Properties predicted by machine learning for real and hypothetical materials

Calculations on rhombohedral ordered CaTe0.5Se0.5 (#166) (at 300 K) with ML-r²SCAN+rVV10 yield a lattice thermal conductivity (c) of 6.9 W/(m K).
Calculations on trigonal Mo2GaTlO8 (#164) with ML-r2SCAN yield a total infrared intensity of 8781 km/mol.